Machine-learning estimates for possibly hypothetical materials (not simulated directly).

Calculations on a dilute Ge solute in La (P63/mmc) with ML-r2SCAN yield a solution energy relative to the elemental solute of -1.39 eV.